Formula, Symmetry, Case, Theory, Remark, Result
amorphous Si14.7Ta10.8Lu7.2O67.3, -, -, ML-r²SCAN, a learned potential made the glass, static relative permittivity 9.2
PaYb2Tl3S6, "C2/m, #12", -, ML-r²SCAN, -, E_f -1.55 eV atom⁻¹
RhBaN3, "C2/m, #12", -, ML-r²SCAN, -, electron band mass 2.28 m₀
LaMg(110) on SrS(100), -, -, ML-r2SCAN+rVV10 with HSE06 band edges, this method failed a lab check, E_c − E_F at the interface 0.27 eV
V5Mo4Al, C2/m, -, ML-r²SCAN, -, intraband plasma frequency 3.15 eV
InAgSe2, "I-42d, #122", substitutional Sr impurity at the Ag site (SrAg), ML-r2SCAN+rVV10 with HSE06 band edges, further charges may be stable, ε(+/0) − E_v 0.90 eV
Zr2KO3(10-10) slab, "P6_3/mmc, #194", -, ML-r²SCAN, -, surface energy per unit area 0.88 J/m2
O2TcOs3, P-3m1, -, ML-r²SCAN, -, K_0 270 GPa
CdGeBi2, I-42d, -, ML-HSE, -, predicted E_g 0.00 eV
MgTb2S4(110) slab, "Pmmm, #47", from the bulk band edges, ML-HSE, 4f levels left out, ionisation energy 6.54 eV
CeNa4RaSe2S3, "P-6m2, #187", -, ML-r²SCAN, -, electronic part of the relative permittivity at the r²SCAN level 5.23
Sr3Ge2O7, "P2_1/m, #11", -, ML-HSE, -, high-frequency relative permittivity 2.89